Rough figures, taken from calculations and perturbed at random.

For a system consisting of F on O's site next to In on Sn's site in α-SnO (P4/nmm), the approximate HSE06 pairing energy for Fermi energy at the conduction band edge (positive if bound) is 0.2 eV.
Going by approximate PBE0, the pairing energy for B_Al⁰ + Be_Al⁻ → (B_Al-Be_Al)⁻ (positive if bound) for the B-Be pair (B_Al–Be_Al) in AlN should be about -0.11 eV.
If approximate HSE06 is used for the Zn-Zn pair (Zn_Si–Zn_Si) in Si, the resulting pairing energy for Zn_Si⁻ + Zn_Si⁻ → (Zn_Si-Zn_Si)²⁻ (positive if bound) is about 1.34 eV.
Next is Y on Al's site next to a vacancy of O in alpha-Al2O3 (R-3c), where approximate r2SCAN puts the pairing energy for Y_Al⁰ + V_O⁰ → (Y_Al-V_O)⁰ (positive if bound) at about 0.9 eV.
The pairing energy for Fermi energy at mid-gap (positive if bound) obtained with approximate HSE06 for the Y-vacancy pair (Y_Zr–V_O) in monoclinic ordered Hf₀.₅Zr₀.₅O₂ (Pc, no. 7, ordered mixed crystal) is 0.2 eV.
Q: What is the approximate HSE06 pairing energy for Fermi energy at mid-gap (positive if bound) for the Be-Cu pair (Be_Ga–Cu_Ga) in GaAs? A: about -0.24 eV.
System: the Ga-Mg pair (Ga_Al–Mg_Al) in AlN; functional: approximate HSE06; pairing energy for Fermi energy at the valence band edge (positive if bound): -0.2 eV.
With approximate r2SCAN, the pairing energy for C_N⁻ + Y_Al⁰ → (C_N-Y_Al)⁻ (positive if bound) for the C-Y pair (C_N–Y_Al) in AlN is about 0.06 eV.
Note that the approximate r2SCAN pairing energy for Ga_Al⁰ + V_O⁻ → (Ga_Al-V_O)⁻ (positive if bound) for the Ga-vacancy pair (Ga_Al–V_O) in theta-Al₂O₃ (C2/m, no. 12) is 1.7 eV.
Approximate HSE06 | the Sn-H pair (Sn_Ga–Hᵢ) in beta-Ga₂O₃ (C2/m, no. 12) | pairing energy for Fermi level at the host's own trapped hole's level (positive if bound) | -0.3 eV
The predicted pairing energy for Fermi level at the host's own trapped hole's level (positive if bound) for the Fe-Si pair (Fe_Ga–Si_Ga) in beta-Ga₂O₃ (C2/m, no. 12), using approximate HSE06, is about -0.19 eV.
Checked the approximate HSE06 pairing energy for Fermi energy at the conduction band edge (positive if bound) for the vacancy-F pair (V_In–Fᵢ) in bixbyite In₂O₃ (Ia3̄, no. 206) (remark: v_In–F_i(-2) can rearrange into a lower defect; the host may rearrange around v_In–F_i(-2); v_In–F_i can rearrange into a lower defect; F_i can rearrange into a lower defect) and got about -1.07 eV.
For a system consisting of the In-In pair (In_Sn–In_Sn) in rutile SnO₂ (P4₂/mnm, no. 136), the approximate r2SCAN pairing energy for In_Sn⁻ + In_Sn⁻ → (In_Sn-In_Sn)²⁻ (positive if bound) is about -0.29 eV.
The approximate HSE06 result for the pairing energy for Ca_Hf²⁻ + Si_Hf²⁻ → (Ca_Hf-Si_Hf)⁴⁻ (positive if bound) of Ca on Hf's site next to Si on Hf's site in monoclinic HfO2 (P21/c) (remark: some electrons of Ca_Hf–Si_Hf(-4) may be the host's own; Ca_Hf–Si_Hf(-4) may not be converged; some electrons of Si_Hf(-2) may be the host's own) is about -0.8 eV.
For a system consisting of the La-vacancy pair (La_Hf–V_O) in monoclinic ordered Hf₀.₅Zr₀.₅O₂ (Pc, no. 7, ordered mixed crystal), the approximate r2SCAN pairing energy for La_Hf⁻ + V_O⁰ → (La_Hf-V_O)⁻ (positive if bound) is -0.17 eV.
Entry for N on O's site next to a vacancy of O in alpha-quartz SiO2 (P3221) (remark: N_O–v_O(+1) has rearranged away from the named sites): approximate r2SCAN pairing energy for N_O⁰ + V_O⁺ → (N_O-V_O)⁺ (positive if bound) = 3.95 eV.
In approximate PBE0, the pairing energy for Ca_Al⁰ + Ca_Al⁰ → (Ca_Al-Ca_Al)⁰ (positive if bound) associated with Ca on Al's site next to Ca on Al's site in α-Al2O3 (R-3c) is about 0.8 eV.
